Learned estimates of DFT results (not calculations).

formula	space group	method	estimated E_g^dir [eV]
K9Sr6SnPo2O18	#12	ML-HSE	1.43
C16H22N2Mg4S	P1	ML-HSE	4.11
Zr2Ir2O3(SeO3)4	#15	ML-HSE	3.21
IrBS3	#11	ML-HSE	2.12
cadmium copper fluoride (CdCuF6)	#2	ML-HSE	1.87
ordered Cs0.5Rb0.5InTe2	#97	ML-HSE	2.28
sodium bismuth lanthanum selenide (Na3Bi2LaSe6)	#12	ML-HSE	2.68
Al3InGeO8	#33	ML-r2SCAN+U	3.55
ordered Na0.75Rb0.25ZnF3	#146	ML-r2SCAN+rVV10	5.09
Cs2CrO4	Pnma	ML-r²SCAN	3.53
mercury copper hydride (Hg2CuH4)	#14	ML-r²SCAN	1.44
CaVSi2O7	#5	ML-HSE	3.10
strontium yttrium oxide (Sr3Y2O6)	#139	ML-GW (G0W0 from r2SCAN)	5.00
C12H14Cl2O2	#2	ML-HSE	4.56
barium calcium osmium oxide (Ba3CaOs2O9)	#164	ML-HSE	2.39
C16H13ClFN3O2S	#2	ML-r2SCAN+rVV10	2.73
TaTe2H2C6Cl10	#119	ML-r2SCAN+rVV10	0.86
zinc tantalum oxide (ZnTaO3)	#162	ML-r²SCAN	2.38
lithium lanthanum tin sulfide (LiLa3SnS7)	#173	ML-HSE	3.25
Al2Ge2Sb2Te8S	#12	ML-HSE	1.10
C16H12BrFO3Se	#2	ML-r2SCAN+rVV10	3.32
copper cobalt tin oxide (CuCo2SnO5)	#12	ML-r2SCAN+U	1.14
KCdPBr6	#149	ML-HSE	3.70
Sr9Zn2Cd4P12	C2/m	ML-r2SCANh	1.13